monoclinic SrSi4O9 [C2/m, monoclinic] by ML-r²SCANh -> static dielectric constant κ 8
monoclinic TcPtF6 [P2_1/c, monoclinic] by ML-r²SCAN+U and HSE06 -> static dielectric constant κ 5.3
monoclinic Cs3Na9Ta4Si12Ge4O48 [Cc, monoclinic] by ML-r²SCAN and r²SCAN+rVV10 -> static dielectric constant κ 9
tetragonal CsScGeSe4 [I-4, tetragonal] by ML-r²SCAN and r²SCAN+rVV10 -> static dielectric constant κ 8
Ca4CdF10 [R-3m] by ML-r2SCAN -> static dielectric constant κ 8
FeSi15Bi2C14 [P21/m] by ML-r2SCAN -> static dielectric constant κ 14
monoclinic BaAl2P2 [P2_1/c, monoclinic] by ML-r2SCAN -> static dielectric constant κ 17
triclinic H19C19N5Cl2O7 [P-1, triclinic] by ML-r²SCAN+rVV10 and HSE06 -> static dielectric constant κ 4.2
hexagonal KZnP [P6_3/mmc, hexagonal] by ML-r2SCAN -> static dielectric constant κ 11
BiCrO3 [P21/c] by ML-r²SCAN+U and HSE06 -> static dielectric constant κ 39
AgZnBeAlTe4 [I-4] by ML-r²SCAN+rVV10 -> static dielectric constant κ 10
triclinic Nd3P5O12 [P1, triclinic] by ML-r²SCAN+D4 -> static dielectric constant κ 10